Estimated by a model fitted to DFT

Formula, Theory, Remark, Result
monoclinic Nb2Se(100)/hexagonal BaAl2O4(0001), ML-predicted r²SCAN+rVV10, this method failed a lab check: work of separation, separation work 1.36 J/m^2
B2O3(01−11)–Na(110) interface, ML-predicted r²SCAN+rVV10, this method failed a lab check: a work of adhesion's change between two substrates, ideal work of separation (W_sep) 0.46 J/m^2
MgWO4(010)–Pt(001) interface, ML-predicted r²SCAN+rVV10, this method failed a lab check: a work of adhesion's change between two substrates, ideal work of separation (W_sep) 0.76 J/m^2
monoclinic Ta2Se3(10-1)/orthorhombic TaNi3(100), ML-predicted r²SCAN+rVV10, -, separation work 1.72 J/m^2
tetragonal Ta5Ge3(110)/orthorhombic TiGe2(001), ML-predicted r²SCAN+rVV10, -, separation work 3.8 J/m^2
Pm-3m SrMg(100) on R-3m Bi2Se3(0001), ML-predicted r²SCAN+rVV10, this method failed a lab check: work of separation, separation work 2.32 J/m^2
cubic CsPbBr3(110)/cubic BeTe(110), ML-predicted r²SCAN+rVV10, -, separation work 0.41 J/m^2
cubic TmTl(111)/hexagonal ThIr5(11-21), ML-predicted r²SCAN+rVV10, -, separation work 3.57 J/m^2
orthorhombic Co2Si(001)/hexagonal WC(10-10), ML-predicted r²SCAN+rVV10, -, separation work 3.94 J/m^2
cubic MgAg(100)/hexagonal NbN(10-10), ML-predicted r²SCAN+rVV10, -, separation work 2.23 J/m^2
tetragonal Zr3Te(110)/monoclinic ZrTe3(001), ML-predicted r²SCAN+rVV10, -, separation work 2.68 J/m^2
cubic PtAl(100)/cubic RuSi(100), ML-predicted r²SCAN+rVV10, this method failed a lab check: work of separation, separation work 3.53 J/m^2
cubic ThTe(110)/tetragonal MoO2(001), ML-predicted r²SCAN+rVV10, -, separation work 2.32 J/m^2
WSi2(110)–Cd(0001) interface, ML-predicted r²SCAN+rVV10, "this method has passed no lab check, and failed one on pairs that react", ideal work of separation (W_sep) 1.54 J/m^2
tetragonal TaP(001)/cubic YNi2(100), ML-predicted r²SCAN+rVV10, -, separation work 3.91 J/m^2
cubic SiGe(110)/orthorhombic SrTa2O6(100), ML-predicted r²SCAN+rVV10, -, separation work 1.43 J/m^2